ML-DFT (r2SCAN) gives Gd₂MnIn₃ (P6₃/mmc, no. 194) a magnetic moment of 1.868 μB/atom. ML-DFT (r2SCAN) gives ThScNi (Ima2, no. 46) (remark: probably metallic, and in good metals electrons carry most of the heat) a minimum lattice thermal conductivity of 0.502 W/(m K).